K2MoO4 (No. 62) by ML-r²SCAN -> average electron effective mass 6.0 m₀
Ca5In6O14 (No. 36), (110)-oriented surface by ML-RPBE -> OH adsorption energy (RPBE) 1.15 eV
La5PdS4 (I4/mmm) by ML-r²SCAN+rVV10 -> incompressibility 82 GPa
NaYO2 (P31) by ML-r²SCAN (remark: without LO-TO splitting) -> top zone-centre optical mode 571 cm^-1
TlInSe2S (No. 2) by ML-HSE06+D3 -> formation energy from the elements -0.46 eV per atom
Li2Mo (No. 12) by ML-r²SCAN -> incompressibility 40.0 GPa
Zr22B48AsSe (No. 164), (11-20)-oriented surface by ML-r²SCAN -> surface energy γ 2.86 J/m2
La2Y4Zn2CdS12 (No. 129) by ML-r²SCAN -> formation energy from the elements -1.95 eV per atom
Mn2CoSe4 in bilayer form by ML-r²SCAN+rVV10 (remark: this method failed a lab check) -> ideal work of separation 0.475 J/m2
antiperovskite K3OI(110)/orthorhombic Rb2ZnCl4(010) heterojunction by ML-r²SCAN+rVV10 with HSE06 band edges -> valence-band edge of the film above that of the substrate 4.84 eV
SrMgP3O2N5 (No. 14), Co_Mg defect by ML-r²SCAN with HSE06 band edges (remark: further charges may be stable) -> acceptor ionization energy (0/−1) 4.27 eV
BaGaAlTe4 (P4/nbm), Pt on Ga's site by ML-r²SCAN+rVV10 with HSE06 band edges (remark: further charges may be stable) -> (+1/0) CTL above the VBM 0.55 eV
TaNiTe3 in bilayer form by ML-r²SCAN+rVV10 (remark: this method failed a lab check) -> ideal work of separation 0.351 J/m2
SrMnOS (No. 36), (010)-oriented surface by ML-r²SCAN -> VBM depth below vacuum 4.50 eV
CaHgTi2O6 (No. 94) by ML-r²SCAN -> formation energy from the elements -2.76 eV per atom
melt-quenched amorphous Al-Sc-O-N (cation ratio Al:Sc = 68:32, N/(N+O) = 0.27) by ML-HSE06 (remark: a learned potential made the glass) -> predicted gap with tail states 4.05 eV
TiNbFeGe (No. 216) by ML-r²SCAN -> formation energy from the elements -0.24 eV per atom
orthorhombic TiGe2(010)/hexagonal Ru(0001) junction by ML-r²SCAN+rVV10 (remark: this method failed a lab check) -> work of separation W_sep 3.86 J/m2
Ge3As2Se6 (No. 166) by ML-r²SCAN and r²SCAN+rVV10 -> electronic dielectric constant 31.7
ZrPbO3 (No. 160), (11-23)-oriented surface by ML-r²SCAN -> surface energy γ 1.09 J/m2
CoPo2 (No. 164), (11-20)-oriented surface by ML-r²SCAN -> surface energy γ 0.50 J/m2
tetragonal PrOI(001)/hexagonal CuScO2(11-20) junction by ML-r²SCAN+rVV10 (remark: this method failed a lab check) -> work of separation W_sep 0.34 J/m2
Zr2OSe3 (No. 11), (010)-oriented surface, from the bulk band edges by ML-r²SCAN -> VBM depth below vacuum 6.00 eV
BaBeCr2O8 (No. 164) by ML-r²SCAN -> electronic dielectric constant 3.42